Surrogate-model predictions

Task: estimate the ML-estimated hybrid DFT (HSE06) result for the Li–Al complex (Li_Zr–Al_Zr) in monoclinic zirconium oxide (remark: shallow levels aren't counted).
Answer: (-/2-) CTL above the VBM 1.33 eV

Task: estimate the ML-predicted hybrid DFT (HSE06) result for Ag on Hf's site next to Sn on Hf's site in HfO2 in Pca21 (remark: shallow levels aren't counted).
Answer: (2-/3-) CTL above the VBM 1.88 eV

Q: What does ML-estimated hybrid DFT (HSE06) give for the O–F complex (O_C–F_C) in 4H-carborundum in P6₃mc (remark: shallow levels aren't counted)?
A: The (0/-) CTL above the VBM is 2.87 eV.

Q: What does ML-hybrid DFT (HSE06) give for the Li–Cr complex (Liᵢ–Crᵢ) in theta-aluminium oxide in C2/m (remark: shallow levels aren't counted)?
A: The (4+/3+) CTL above the VBM is 0.68 eV.

Q: What does estimated hybrid DFT (HSE06) give for the Y–Al complex (Y_Mg–Al_Mg) in magnesium monoxide (MgO)?
A: The E_b for Al_Mg[+] + Y_Mg[0] ⇌ (Al_Mg-Y_Mg)[+] (energy cost of separating the pair) is 0.1 eV.